Predictions of a model fitted to DFT for real and hypothetical materials (not calculations):

We ran ML-r2SCAN with HSE06 band edges on TaB2 on InAlP2(110) (remark: this method failed a lab check) and found that its p-type Schottky barrier height is 1.3 eV.